Neural-network predictions for real and hypothetical materials (not first-principles results).

1. interface of β-Al0.75In0.5Ga0.75O3 with β-(AlxGa1−x)2O3 (x = 0.125) grown on β-AlIn0.5Ga0.5O3(010): an ML model of a dielectric-dependent hybrid + SOC (remark: this method failed a lab check) conduction band offset E_c(β-Al0.25Ga1.75O3) − E_c(β-Al0.75In0.5Ga0.75O3) 0.21 eV